crystal  symmetry  functional  result
Ac2PSi2  R-3m  ML-DFT-LDA  cell volume per atom 23.9 Å3/atom
CrSb2O6  P-3  ML-PBEsol+U  normal-incidence reflectivity from ε_∞ 0.160
MgZn3TeI2O11  Cc  ML-r²SCAN+rVV10  total magnetic moment per atom 0.000 μB/atom
Ba6Y2CaRu3O18  P3m1  ML-r²SCAN  effective mass of electrons in the (001) plane 4.5 m_e